{"compound": "Cu6Zn8Al", "space_group": "R-3", "method": "ML-r2SCAN", "bulk modulus [GPa]": 115}
{"compound": "triclinic Sr9Ca3Nb4V2O27", "space_group": "P-1, #2", "method": "ML-r2SCAN", "bulk modulus [GPa]": 126}
{"compound": "hexagonal NiAgAu", "space_group": "P6_3mc, #186", "method": "ML-r2SCAN", "shear modulus [GPa]": 36}
{"compound": "cubic NaLuMnPd6O11", "space_group": "Pm-3, #200", "method": "ML-r2SCAN", "shear modulus [GPa]": 63}
{"compound": "tetragonal HfZr3O8", "space_group": "I-42m, #121", "system": "point defect Pt_Zr", "method": "ML-HSE06", "remark": "further charges may be stable", "transition level above valence band (0/-1) [eV]": 2.8}
{"compound": "tetragonal PdPt3Al2", "space_group": "P4/mmm, #123", "system": "(101) surface plane", "method": "an ML model of the study of adsorption in HSE06+D4 (starting from r2SCAN's structures)", "adsorption energy of H by HSE06+D4 [eV]": -0.7}
{"compound": "amorphous In63Zn31Hf6 oxide", "method": "ML-r2SCAN+rVV10", "remark": "a learned potential made the glass", "Young's modulus [GPa]": 107}
{"compound": "Cr3Ga/Si(111) metal-semiconductor junction, with N segregated at the interface", "method": "ML-r2SCAN with HSE06 band edges", "remark": "this method failed a lab check", "electron barrier [eV]": 0.5}
{"compound": "CuMnHfTe4", "space_group": "Cmm2", "method": "ML-r2SCAN", "remark": "without LO-TO splitting", "highest zone-center phonon frequency [cm⁻¹]": 205}
{"compound": "LaSe/diamond(111) metal-semiconductor junction", "method": "ML-r2SCAN", "interface energy [J/m²]": 3.6}
{"compound": "amorphous Ti0.8Nb0.2O2.1 on GaAs", "method": "ML-r2SCAN with hybrid band edges", "remark": "a learned potential made the glass; this method failed a lab check", "electron barrier [eV]": 0.6}
{"compound": "La3H9C6N3O2", "space_group": "R3m", "method": "ML-r2SCAN", "hole mass [m_e]": 4}
{"compound": "orthorhombic Ca2Sn", "system": "point defect Li_Ca", "method": "ML-HSE06", "remark": "further charges may be stable", "transition level above valence band (0/-1) [eV]": 0.0}
{"compound": "cubic LiTl2GaF6", "space_group": "Fm-3m, #225", "method": "ML-r2SCAN", "hole mass [m_e]": 1.6}
{"compound": "amorphous Nb51Co33Ga16 oxide", "method": "ML-r2SCAN", "remark": "a learned potential made the glass", "static dielectric constant": 18}
{"compound": "cubic InSb(100) covered by fcc Au(100)", "method": "ML-r2SCAN+rVV10 with HSE06 band edges", "remark": "this method failed a lab check", "electron barrier [eV]": 0.0}